formula, functional, remark, static dielectric constant
a-(ZnO)0.67(HfO2)0.33, ML-DFT (r2SCAN), a learned potential made the glass, 15.8